formula  functional  remark  EWF [eV]
largely disordered IrOs on amorphous HfO2  ML-r2SCAN  a learned potential made the glass; this method failed a lab check  4.74
Ti₃Fe/HfO₂ gate stack  ML-r2SCAN  a learned potential made the glass; this method failed a lab check  3.54